Estimates from a network trained on simulations for known or invented materials.

intermetallic Ce3Mg5 (No. 63), (061) face / ML-r2SCAN / surface energy: 0.9 J/m2
Hf5CuGe3 (P63/mcm), (10-12) surface / ML-r2SCAN / surface energy: 1.9 J/m2
intermetallic AlTh (No. 166), (11-23) face / ML-r2SCAN / surface energy: 1.2 J/m2
Tb3Sc2SiAg3Te10 (No. 9), (101) face / ML-r²SCAN+rVV10 / surface energy: 0.5 J/m2